Estimated by a model fitted to DFT

Crystal & Method & Remark & Work of interfacial separation [J/m2] \\
\hline
Sr(0001)/WSi$_{2}$(101) junction & estimated r2SCAN+rVV10 & - & 2.25 \\
Cmcm InBr(010) on P21/c TaON(11-1) & estimated r2SCAN+rVV10 & - & 0.52 \\
Ta$_{2}$N(11$\bar{2}$$\bar{1}$)/Ru(0001) junction & estimated r2SCAN+rVV10 & - & 4.91 \\
ThOTe(001)/PdP$_{2}$O$_{6}$(010) junction & estimated r2SCAN+rVV10 & - & 0.36 \\
BaSi$_{2}$O$_{5}$(100)/ZrMo$_{2}$O$_{8}$(20$\bar{1}$) junction & estimated r2SCAN+rVV10 & - & 0.26 \\
Cmcm BaZnOS(011) on R-3 ZnSnF6(01-12) & estimated r2SCAN+rVV10 & - & 0.47 \\
NbB(111)/YMg(100) junction & estimated r2SCAN+rVV10 & - & 3.19 \\
I4/mmm MoSi2(001) on Pnma GeSe(100) & estimated r2SCAN+rVV10 & this method failed a lab check: work of separation & 0.79 \\